Estimates for ideal, clean interfaces

When I4/mmm Pt2Si(112) on Fm-3m RbCl(110) is calculated with ML-r2SCAN+rVV10 (remark: this method failed a lab check: work of separation), the W_sep is 0.41 J/m2.
We ran ML-r2SCAN+rVV10 on a film of cubic ScPt (110) on monoclinic ScTaO4 (010) (remark: this method failed a lab check: work of separation) and found that its W_sep is 1.5 J/m2.
When a film of rhombohedral Sb2TeSe2 (0001) on cubic ZnSe (111)B is calculated with ML-r2SCAN+rVV10, the W_sep is 0.39 J/m2.
When Fm-3m Yb(110) on I-42m Ag2BaGeS4(110) is calculated with ML-r2SCAN+rVV10 (remark: this method failed a lab check: work of separation), the W_sep is 2.17 J/m2.
When a film of B27-TiB (001) on hexagonal CdSe (10-10) is calculated with ML-r2SCAN+rVV10 (remark: this method failed a lab check: work of separation), the W_sep is 1.91 J/m2.
When P63/mmc BN(0001) on Pm-3m UO3(110) is calculated with ML-r2SCAN+rVV10, the W_sep is 0.29 J/m2.
When a film of cubic Laves phase YPt2 (111) on trigonal MgAl2C2 (0001) is calculated with ML-r2SCAN+rVV10 (remark: this method failed a lab check: work of separation), the W_sep is 2.56 J/m2.
When a film of cubic ScPt (110) on tetragonal Pd4S (110) is calculated with ML-r2SCAN+rVV10, the W_sep is 3.54 J/m2.
When a film of monoclinic Nb2Se3 (10-1) on orthorhombic PbBi2S4 (001) is calculated with ML-r2SCAN+rVV10 (remark: this method failed a lab check: work of separation), the W_sep is 0.42 J/m2.
We ran ML-r2SCAN+rVV10 on a film of MAX-phase V2GaC (0001) on tetragonal Sn (101) and found that its W_sep is 3.32 J/m2.
When Pt3Sn (111) bonded to ScPO4 (100) is calculated with ML-r2SCAN+rVV10 (remark: this method failed a lab check: a work of adhesion's change between two substrates), the W_sep is 0.54 J/m2.
We ran ML-r2SCAN+rVV10 on Cmcm NiB(010) on P63/mmc Lu(10-10) and found that its W_sep is 3.75 J/m2.
When a film of orthorhombic ScGe (001) on trigonal Ag2F (10-10) is calculated with ML-r2SCAN+rVV10, the W_sep is 2.54 J/m2.
When a film of hexagonal Hf (10-10) on cubic YSe (100) is calculated with ML-r2SCAN+rVV10, the W_sep is 1.82 J/m2.
We ran ML-r2SCAN+rVV10 on a film of tetragonal CuBSe2 (110) on chalcopyrite-type CuPN2 (110) and found that its W_sep is 0.65 J/m2.
We ran ML-r2SCAN+rVV10 on a film of hexagonal Ta2GaC (0001) on hexagonal Nb2GaC (0001) and found that its W_sep is 6.18 J/m2.
We ran ML-r2SCAN+rVV10 on a film of fluorite-type HgF2 (110) on PuBr3-type DyCl3 (010) and found that its W_sep is 0.29 J/m2.
When Pm-3n Cr3Si(100) on P-3m1 Tm2O2S(0001) is calculated with ML-r2SCAN+rVV10 (remark: this method failed a lab check: work of separation), the W_sep is 2.2 J/m2.
We ran ML-r2SCAN+rVV10 on Ag (001) bonded to MoSi2 (110) (remark: this method has passed no lab check, and failed one on pairs that react) and found that its W_sep is 2.23 J/m2.
When a film of cubic LuS (100) on tetragonal Zr3Ge (100) is calculated with ML-r2SCAN+rVV10, the W_sep is 2.35 J/m2.
When Fm-3m PtIn2(111) on P4/mmm CuAu(110) is calculated with ML-r2SCAN+rVV10, the W_sep is 2.02 J/m2.
When Pm-3m LuPd(111) on C2/c Ta2O5(100) is calculated with ML-r2SCAN+rVV10 (remark: this method failed a lab check: work of separation), the W_sep is 1.8 J/m2.
When a film of 2H-AgAlO2 (10-10) on tetragonal ZnGeAs2 (101) is calculated with ML-r2SCAN+rVV10, the W_sep is 0.63 J/m2.
We ran ML-r2SCAN+rVV10 on Pm-3m NbIr3(100) on Cmcm YGe3(010) and found that its W_sep is 5.14 J/m2.
When a film of AlB2-type YSi2 (10-10) on rhombohedral Al4C3 (0001) is calculated with ML-r2SCAN+rVV10 (remark: this method failed a lab check: work of separation), the W_sep is 1.07 J/m2.
We ran ML-r2SCAN+rVV10 on a film of hexagonal Mg (10-10) on bcc Na (110) and found that its W_sep is 0.78 J/m2.
When R-3m HgIn(10-14) on Fm-3m Al(110) is calculated with ML-r2SCAN+rVV10, the W_sep is 1.32 J/m2.
When a film of hexagonal Ti2InN (0001) on orthorhombic GeSe (100) is calculated with ML-r2SCAN+rVV10 (remark: this method failed a lab check: work of separation), the W_sep is 2.95 J/m2.
We ran ML-r2SCAN+rVV10 on a film of orthorhombic Pt3Ge2 (101) on tetragonal SrMoO4 (112) (remark: this method failed a lab check: work of separation) and found that its W_sep is 0.62 J/m2.
When a film of hexagonal Mg (0001) on tetragonal ZnCN2 (110) is calculated with ML-r2SCAN+rVV10 (remark: this method failed a lab check: work of separation), the W_sep is 0.59 J/m2.
When a film of tetragonal Pd4S (110) on trigonal Er2O2Se (01-11) is calculated with ML-r2SCAN+rVV10 (remark: this method failed a lab check: work of separation), the W_sep is 1.45 J/m2.
We ran ML-r2SCAN+rVV10 on a film of monoclinic TiO (001) on rhombohedral As (0001) and found that its W_sep is 1.63 J/m2.